Machine-learning estimates, not calculations

| Crystal | Theory | Work of separation [J/m^2] |
|---|---|---|
| TiH2(101) deposited on TaSi2(10-11) | estimated r²SCAN+rVV10 | 2.41 |
| FePt(101) deposited on cubic La(111) | estimated r²SCAN+rVV10 | 3.54 |